Output of a DFT surrogate for materials that may not exist (not simulated directly):

Within ML-r²SCAN with HSE06 band edges, HfPd3 on GaN(000-1) (remark: this method failed a lab check) is found to have an electron barrier of 1.12 eV.
Within ML-r²SCAN+U and PBEsol+U, GeVMoO6 (space group Pc) is found to have a static permittivity of 30.5.
Within ML-HSE06, a missing Na atom in Cd1 F5 Mg1 Na1 (space group P2_1) (remark: further charges may be stable) is found to have a transition level above valence band (0/-1) of 1.21 eV.
Within an ML model of a learned potential, amorphous Si81Sc19 oxide is found to have a density of 2.38 g/cm³.